Using Ca2DyFeSeS4? Its ML-estimated thermal conductivity k is 1.36 W/(m K).